Cu4Be3Si3O13 in P-43n by ML-r2SCAN, quasi-harmonic to first order => mean linear thermal expansion coefficient at 300 K from r2SCAN 4.3 ×10⁻⁶ K⁻¹
Ag$_2$AuSn intermetallic in I$\bar{4}$m2 by ML-DFT (r2SCAN) => room-temperature resistivity 11.4 μΩ cm